Surrogate-model predictions

formula & space group & case & method & remark & result \\
\hline
wurtzite AlN & - & Ba replacing an Al atom next to a Ge atom occupying an Al site & surrogate HSE06 & shallow levels aren't counted & +2/+1 ionization level above the VBM 0.61 eV \\
α-Al2O3 & - & Mg substituting for Al and the Li-on-Al substitution side by side & ML-predicted HSE06 & shallow levels aren't counted & position of the +2/+1 level above the VBM 0.1 eV \\
4H-SiC & - & one Cu atom in an interstitial position adjacent to a single Sb atom replacing Si & estimated HSE06 & shallow levels aren't counted & +2/0 level relative to the VBM 2.12 eV \\
monoclinic ZrO2 & P21/c & nearest-neighbor pair of Si substituting for O and C replacing a Zr atom & ML-HSE06 & shallow levels aren't counted & ε(0/-2) referenced to the valence band edge 3.47 eV \\